Estimates, from a fitted model

compound | ML-estimated Young's modulus [GPa]
CaPt (Pm-3m) 84
SnAu4.3Cu0.7 68
Ce2Y5Pb3 70
Rb7N2I 17.0
HfNb4CN4 426
WPd 321
Ti2.98Al0.8676Mg0.0964Si0.056 147
V0.1Nb0.9C 483
Fe5IrPd6 194
CoSbPd 124
TiSbRh 155
LuAl2Zn3O7 167
Ti0.03V0.97C 447
Al0.3Ga0.7 (Pnnm) 81
Ta0.58Ti0.39V0.024Mo0.006C 522
As8Mo (I4/mmm) 114